Output of a DFT surrogate for real and hypothetical materials.

Task: estimate the ML-HSE06 hybrid DFT result for the (001) face of orthorhombic Cd2GeAs4 [Pnma] (from the bulk band edges).
Answer: VBM depth below vacuum 4.85 eV

Q: What does ML-HSE06 hybrid DFT give for the (0001) face of trigonal CsAcMo2O8 [P-3m1] (from the bulk band edges)?
A: The VBM depth below vacuum is 7.30 eV.